ML estimates for real and hypothetical materials (not first-principles results).

Formula  Space group  Case  Method  Remark  Result
amorphous Zr0.6Ta0.4O2.2 on Ga2AsP  -  -  ML-r2SCAN with hybrid band edges  a learned potential made the glass; this method failed a lab check  ΔE_c (Zr0.6Ta0.4O2.2 relative to Ga2AsP) 0.97 eV
LaBi (100) [Fm-3m] on BaMg2P2 (0001) [P-3m1]  -  -  ML-r2SCAN+rVV10 with HSE06 band edges  this method failed a lab check  Schottky barrier to the conduction band 0.64 eV
PrMg2 (111) [Fd-3m] on CrBr3 (0001) [R-3]  -  -  ML-r2SCAN+rVV10 with HSE06 band edges  this method failed a lab check; 4f levels left out  Schottky barrier to the conduction band 0.77 eV
YVO4 (100)/Pt3Sn (111) interface  -  -  ML-r2SCAN+rVV10  this method failed a lab check  work of separation (WoS) 0.69 J/m2
Sr2DyTaO6  P21/c  Ti on Ta's site, in the growth that favours it most  ML-r2SCAN with HSE06 band edges  further charges may be stable  E_form (E_F at midgap) -0.04 eV
ZnHf4N5  C2/m  -  ML-DFT-r2SCAN  -  room-temperature resistivity 47 micro-ohm cm
Al0.75Ga0.25As0.25Sb0.75/In0.9375Al0.0625As0.6875Sb0.3125 on InAs(001)  -  -  ML-HSE06 + SOC  this method failed a lab check  ΔE_c (In0.9375Al0.0625As0.6875Sb0.3125 relative to Al0.75Ga0.25As0.25Sb0.75) -1.09 eV
(100)-oriented cubic Ru6AuAs surface  Pm-3  -  ML-DFT-r2SCAN  -  H adsorption energy (r2SCAN) -0.60 eV
Rb3AuGe4  Pmmn  Sb on Ge's site  ML-DD-RSH-CAM  further charges may be stable  (+1/0) defect level above the top of the valence band 1.39 eV
MgSiN2 (010)/Pd (111) interface  -  -  ML-r2SCAN+rVV10  this method failed a lab check  work of separation (WoS) 2.06 J/m2
cubic Ce9Pr6Sn5C5  Pm-3m  -  ML-DFT-r2SCAN  -  room-temperature resistivity 156 micro-ohm cm
tetragonal Ti33Ge2Ga13  I422  neutral Ti monovacancy (VTi), titanium chemical potential at its upper limit  ML-DFT-r2SCAN  -  E_f 0.48 eV
Au3Pd gate electrode on amorphous HfO2, with 7 O/nm² at the interface  -  -  ML-DFT-r2SCAN  a learned potential made the glass; this method failed a lab check  EWF 6.41 eV
tetragonal Ti3Ir3Al2  P4/mmm  -  ML-DFT-PBEsol  -  ΔE_f -0.82 eV atom⁻¹
ZrNi3 on ZnS(001)  -  -  ML-DFT-r2SCAN  -  interfacial energy γ 0.52 J/m2
(010)-oriented triclinic Ga8Si7CO28 surface  P1  from the bulk band edges  ML-DFT-HSE06  -  IP 9.16 eV